Compound & Space group & Functional & Mean electron effective mass [m_e] \\
\hline
MgGa3Sn2AsO12 & P-1 & ML-DFT (r2SCAN) & 0.29 \\
BeAu2SiSe4 & I222 & ML-DFT (r2SCAN) & 0.38 \\
Be$_{2}$Sn$_{2}$SbAs$_{3}$ & C2 & ML-HSE06 with spin–orbit coupling & 0.29 \\
K$_{3}$Hg(NO$_{2}$)$_{4}$(NO$_{3}$) & Pnma & ML-r2SCAN+rVV10 & 7.0 \\
Rb$_{6}$CdBr$_{8}$ & Fm-3m & ML-r2SCAN+rVV10 & 0.51 \\
Cr$_{2}$WO$_{4}$Cl$_{4}$ & I4$_{1}$/amd & ML-r2SCAN+U & 3.4 \\
RbKAs2O6 & P1 & ML-DFT (r2SCAN) & 0.64 \\
Sc$_{3}$Cr$_{6}$In$_{2}$GaO$_{18}$ & P-1 & ML-r2SCAN+U & 2.76 \\
SrSeO$_{4}$·2H$_{2}$O & C2/c & ML-r2SCAN+rVV10 & 0.57 \\
Y$_{2}$ScZrO$_{5}$N & R3m & ML-DFT (r2SCAN) & 1.03 \\
Zn(VF$_{6}$)$_{2}$ & P-1 & ML-r2SCAN+rVV10 & 18.4 \\
SrLa3VO8 & Cmcm & ML-r2SCAN+rVV10 & 6.9 \\
CsLa$_{4}$Ta$_{5}$W$_{3}$O$_{28}$ & P1 & ML-DFT (r2SCAN) & 3.0 \\
CsAgGa$_{2}$Cl$_{8}$ & P-3 & ML-r2SCAN+rVV10 & 0.49 \\
Ca$_{3}$Cd$_{2}$O$_{4}$I$_{2}$ & I4/mmm & ML-r2SCAN+rVV10 & 0.33 \\
Ba2Sb4SiS10 & P42/mbc & ML-r2SCAN+rVV10 & 0.51 \\
C$_{7}$H$_{9}$ScO$_{3}$ & P2$_{1}$/c & ML-r2SCAN+rVV10 & 6.3 \\
Sr$_{2}$CrMoO$_{6}$ & C2/m & ML-r2SCAN+U & 1.24 \\
NaMgBi & P4/nmm & ML-r2SCAN+rVV10 & 0.089 \\
Yb(CaH$_{3}$ON)$_{2}$(HCaO$_{2}$)$_{3}$ & C2 & ML-DFT (r2SCAN) & 48 \\
BeGeSb$_{2}$ & I-42d & ML-r2SCAN+rVV10 & 0.29 \\
K2Co(SeO4)2 & P-1 & ML-DFT (r2SCAN) & 0.68 \\
Sr2TlSbO6 & C2/m & ML-DFT (r2SCAN) & 0.33 \\
W$_{2}$O$_{2}$Pd$_{3}$Se$_{4}$Cl$_{8}$ & Cc & ML-r2SCAN+U+rVV10 & 1.99 \\